## Mn6NiRh intermetallic (space group #123)
ML-r2SCAN meta-GGA results
largest magnetic moment from the spin density integrated over an atomic sphere: 3.68 μB

## lanthanum ruthenium silicide La3RuSi2 (space group #62)
ML-r2SCAN meta-GGA results
largest magnetic moment from the spin density integrated over an atomic sphere: 0.11 μB

## rubidium platinum uranium sulfide RbPtUS3 (space group #63)
ML-r2SCAN meta-GGA results
largest magnetic moment from the spin density integrated over an atomic sphere: 1.64 μB

## Nb4Ag2Bi2Ir (space group P-62m)
ML-r2SCAN meta-GGA results
largest magnetic moment from the spin density integrated over an atomic sphere: 0.38 μB

## potassium chromium oxide K4Cr3O10 (space group #139)
ML-r²SCAN+U results
largest magnetic moment from the spin density integrated over an atomic sphere: 0.81 μB

## CuPb2GeS6 (space group #166)
ML-r²SCAN+U results
largest magnetic moment from the spin density integrated over an atomic sphere: 0.36 μB

## calcium cobalt vanadium oxide Ca3CoVO7 (space group #82)
ML-r²SCAN+U results
largest magnetic moment from the spin density integrated over an atomic sphere: 2.94 μB

## manganese tungsten germanide Mn2WGe (space group #131)
ML-r2SCAN meta-GGA results
largest magnetic moment from the spin density integrated over an atomic sphere: 3.11 μB

## aluminum iron rhodium antimonide Al2FeRhSb2 (space group #160)
ML-r2SCAN meta-GGA results
largest magnetic moment from the spin density integrated over an atomic sphere: 2.07 μB

## NiRhAu2 intermetallic (space group #123)
ML-r2SCAN meta-GGA results
largest magnetic moment from the spin density integrated over an atomic sphere: 1.00 μB

## MnFeAuGa intermetallic (space group #44)
ML-r2SCAN meta-GGA results
largest magnetic moment from the spin density integrated over an atomic sphere: 3.76 μB

## CrP2S8 (space group #22)
ML-r²SCAN+rVV10 results
largest magnetic moment from the spin density integrated over an atomic sphere: 2.39 μB

## NiTiPO6 (space group #163)
ML-r²SCAN+U results
largest magnetic moment from the spin density integrated over an atomic sphere: 1.78 μB

## sodium iridium fluoride Na2IrF6 (space group #162)
ML-r2SCAN meta-GGA results
largest magnetic moment from the spin density integrated over an atomic sphere: 0.57 μB

## Sc4IrRh3 intermetallic (space group #123)
ML-r2SCAN meta-GGA results
largest magnetic moment from the spin density integrated over an atomic sphere: 0.31 μB

## FeTi3Mo2 intermetallic (space group #12)
ML-r2SCAN meta-GGA results
largest magnetic moment from the spin density integrated over an atomic sphere: 2.22 μB